Machine-learning estimates for possibly hypothetical materials:

## non-crystalline 55.4ZnO–35.9SnO$_{2}$–8.7Bi$_{2}$O$_{3}$ (mol%)
ML-r²SCAN with HSE06's shift results
remark: a learned potential made the glass; this method failed a lab check
refractive index at 633 nm: 2.137

## non-crystalline 81SiO$_{2}$–13.7P$_{2}$O$_{5}$–5.4Al$_{2}$O$_{3}$ (mol%)
ML-r²SCAN with HSE06's shift results
remark: a learned potential made the glass; this method failed a lab check
refractive index at 633 nm: 1.478

## amorphous Al58Ta33Y9 oxide
ML-r²SCAN with HSE06's shift results
remark: a learned potential made the glass; this method failed a lab check
refractive index at 633 nm: 1.880

## amorphous Sn41In33Zn26 oxide
ML-r²SCAN with HSE06's shift results
remark: a learned potential made the glass; this method failed a lab check
refractive index at 633 nm: 2.100

## non-crystalline 43.5In$_{2}$O$_{3}$–30.4Ga$_{2}$O$_{3}$–26.1SnO$_{2}$ (mol%)
ML-r²SCAN with HSE06's shift results
remark: a learned potential made the glass; this method failed a lab check
refractive index at 633 nm: 2.048

## non-crystalline Hf$_{0.62}$Zr$_{0.25}$Si$_{0.13}$O$_{0.762}$N$_{0.825}$
ML-r²SCAN with HSE06's shift results
remark: a learned potential made the glass; this method failed a lab check
refractive index at 633 nm: 2.448

## non-crystalline 40.9SrO–29.8HfO$_{2}$–10.5Ta$_{2}$O$_{5}$–18.8SiO$_{2}$ (mol%)
ML-r²SCAN with HSE06's shift results
remark: a learned potential made the glass; this method failed a lab check
refractive index at 633 nm: 1.849

## amorphous Fe59Sr30Zr11 oxynitride with 70% N
ML-r²SCAN with HSE06's shift results
remark: a learned potential made the glass; this method failed a lab check
refractive index at 633 nm: 2.165

## non-crystalline Si$_{75}$C$_{25}$ (2.324 g/cc)
ML-r²SCAN with HSE06's shift results
remark: a learned potential made the glass; this method failed a lab check
refractive index at 633 nm: 3.69

## non-crystalline Si$_{0.78}$Ca$_{0.22}$O$_{0.564}$N$_{0.811}$
ML-r²SCAN with HSE06's shift results
remark: a learned potential made the glass; this method failed a lab check
refractive index at 633 nm: 1.850

## amorphous Zr44Ca32Si24 oxide
ML-r²SCAN with HSE06's shift results
remark: a learned potential made the glass; this method failed a lab check
refractive index at 633 nm: 1.890

## non-crystalline 49.7TiO$_{2}$–44.4ZnO–5.8Ga$_{2}$O$_{3}$ (mol%)
ML-r²SCAN with HSE06's shift results
remark: a learned potential made the glass; this method failed a lab check
refractive index at 633 nm: 2.184

## non-crystalline 58.8ZrO$_{2}$–13La$_{2}$O$_{3}$–15.8TiO$_{2}$–12.4SiO$_{2}$ (mol%)
ML-r²SCAN with HSE06's shift results
remark: a learned potential made the glass; this method failed a lab check
refractive index at 633 nm: 2.099

## non-crystalline 40ZrO$_{2}$–29.2HfO$_{2}$–22.7SrO–8.1Y$_{2}$O$_{3}$ (mol%)
ML-r²SCAN with HSE06's shift results
remark: a learned potential made the glass; this method failed a lab check
refractive index at 633 nm: 2.021

## non-crystalline Al$_{0.94}$Sc$_{0.06}$O$_{0.965}$N$_{0.357}$
ML-r²SCAN with HSE06's shift results
remark: a learned potential made the glass; this method failed a lab check
refractive index at 633 nm: 1.820

## non-crystalline Al$_{45}$B$_{35}$H$_{20}$ (2.258 g/cc)
ML-r²SCAN with HSE06's shift results
remark: a learned potential made the glass; this method failed a lab check
refractive index at 633 nm: 3.25